In place of calculations or measurements, all entries below give a machine-learned model's estimate of what the named method would yield. Some random noise has been added.

Within ML-predicted HSE06 hybrid DFT, the pairing energy (neutral pair from neutral constituents, energy released on pairing) for the tungsten–tin complex (W(B)–Sn(B)) in hexagonal BN comes to 1.82 eV.
The ML-predicted HSE06 hybrid DFT value of the E_bind (> 0 is attractive) for neutral defects for the Cu–Bi complex (Cu_{i}–Bi_{O}) in alpha-Al2O3 (R-3c) is 3.9 eV.
Evaluating the binding energy (positive if they attract) (between neutral defects) for the vacancy-chlorine pair (V_Sr–Cl_i) in tetragonal strontium titanate with ML-predicted HSE06 hybrid DFT gives about 2.9 eV.
In ML-predicted HSE06 hybrid DFT, the binding energy Eb for neutral pair from neutral constituents (energy released on pairing) associated with Mo on C's site next to interstitial Pd in C (Fd-3m) is about 4.7 eV.
In ML-predicted HSE06 hybrid DFT, the defect-pair binding energy (all species neutral, positive for attraction) associated with an extra tantalum atom on the monolayer directly beside one vanadium atom adsorbed on the sheet in single-layer WSe2 is about 2.3 eV.
With exchange and correlation described by ML-predicted HSE06 hybrid DFT, the pair binding energy for neutral pair from neutral constituents (positive means attraction) for Sc on Hf's site next to interstitial B in HfO2 (Pca21) is 5.9 eV.
According to ML-predicted HSE06 hybrid DFT, the pair binding energy for neutral defects (energy cost of separating the pair) for the S-Se pair (S_C–Se_C) in 3C-SiC (F4̄3m) equals about 1.1 eV.
